Learned estimates of DFT results for possibly hypothetical materials (not calculations).

With ML-r²SCAN+rVV10, we obtain for FeAs2Se4 (space group C2/m) (remark: without LO-TO splitting) a maximum zone-center phonon frequency (no LO-TO splitting) of 255 1/cm. Calculations on K6CrF12 (space group R-3) with ML-DFT-r2SCAN (remark: without LO-TO splitting) yield a maximum zone-center phonon frequency (no LO-TO splitting) of 564 1/cm.